Learned estimates of DFT results for real and hypothetical materials:

Q: What does ML-DFT (r2SCAN) give for a-HfSiO4 with a V3Ba overlayer, interfacial oxygen 2 nm⁻² (remark: a learned potential made the glass)?
A: The unrelaxed work of adhesion is 2.04 J/m^2.

Q: What does ML-DFT (r2SCAN) give for Y2InAg3Rh2F16 (P63mc)?
A: The B0 is 67 GPa.